# Values estimated by a neural network for real and hypothetical materials

crystal, symmetry, case, method, result
LaFe₃Be₂, "P6/mmm, no. 191", -, ML-r2SCAN, size of the spin polarisation at Fermi level 17.3 %
Ti9GaGe2Sb2, F-43m, -, ML-r2SCAN, universal anisotropy index 0.213
MnMo₂Ir₃, "P2/m, no. 10", -, ML-r2SCAN, resistivity times mean free path 10.3 ×10⁻¹⁶ Ω m²
CuFTeSe, Cc, -, ML-HSE06+D3, net moment 0.000 μB/atom
Ac7VRh14I2O43, R32, -, ML-r2SCAN+U, mean sound speed 3.02 km/s
Zr₄ZnNi₄Sn₃, "C222, no. 21", -, ML-r2SCAN, reflectance (633 nm) 52.4 %
MgB4O7, Pmn21, at 300 K, ML-r2SCAN, frequency below which heat is carried (50%) 128 cm-1
La₃Al₃Ag₂Mo₄O₂₃, "P3₂, no. 145", -, ML-r2SCAN+rVV10, cohesive energy 6.00 eV/atom
Ir2MgSi, Fm-3m, -, ML-r2SCAN, cohesive energy 5.84 eV/atom
Cs2InScSe4, Fmm2, -, ML-r2SCAN, volume 36.6 Å³/atom
SrCa₂LaRh, "P4/mmm, no. 123", -, ML-r2SCAN, sunlight absorbed by an opaque piece 44.0 %
Cs3La3Al2Pd2S11, C2/m, -, ML-r2SCAN+rVV10 shifted to the HSE06 gap, efficiency of an ideal solar cell 0.5 μm thick by direct absorption 7.2 %
Ti₂TaPd, "P4₂/mmc, no. 131", -, ML-r2SCAN, elastic constant (C33) 300 GPa
La₂CuGa, "P4/mmm, no. 123", -, ML-r2SCAN, elastic constant (C66) 27.9 GPa
RbAgThS₃, "P1̄, no. 2", -, ML-r2SCAN with spin–orbit coupling, r2SCAN gap with the coupling 2.58 eV
Ac2MgPdO6, R-3, -, ML-r2SCAN, hole mass (in the ab plane) 2.80 m_e